Estimates, from a fitted model

# ML-estimated cell parameter c [Å]; ML-estimated formation enthalpy [eV/atom]; ML-estimated shear modulus [GPa]
tetragonal AlNaH₈N₄ (space group P4/n) 7.13, -0.50, 16
tetragonal K₂TiGe₄O₁₁ (space group I4/m) 7.87, -2.24, 41
hexagonal YRe₃O₁₂ (space group P6₃/m) 8.02, -2.06, 18
tetragonal ScFe₂Ge₂ (space group I4/mmm) 9.74, -0.49, 54
tetragonal Cd₀.₆Zn₀.₄SnAs₂ (space group I4̄2d) 13.22, -0.19, 28
tetragonal FeAs₂O₄ (space group P4₂/mbc) 6.11, -1.42, 21
tetragonal CsLaSi₂O₆ (space group I4₁/acd) 12.90, -3.25, 29
tetragonal Ce₂EuCdS₅ (space group I4/mcm) 11.92, -2.08, 31